Surrogate-model predictions

Calculations on the Na_Al-Na_Al complex in theta-Al2O3 with surrogate HSE06 (remark: shallow levels aren't counted) yield a ε(-2/-3) referenced to the valence band edge of 2.41 eV.
With ML-HSE06, we obtain for the Sr_Zr substitutional defect paired with substitutional Ta on the Zr site at nearest-neighbour distance in monoclinic ZrO2 (remark: shallow levels aren't counted) a +1/-1 level, VBM-referenced of 1.09 eV.
Calculations on Sc occupying one Hf site adjacent to the Fe_i defect in monoclinic HfO2 with ML-predicted HSE06 (remark: shallow levels aren't counted) yield a transition level for +2/+1 relative to the VBM of 2.14 eV.
With ML-estimated r2SCAN, we obtain for Ru on the Si site paired with a Si vacancy in charge state +2 in silicon a migration barrier of 1.91 eV.